NiSi2(110)/monolayer PdSe2 contact by ML-r²SCAN+rVV10 → unrelaxed work of separation 1.46 J/m²
monolayer BiOI on Ti(0001) by ML-r²SCAN+rVV10 → unrelaxed work of separation 1.22 J/m²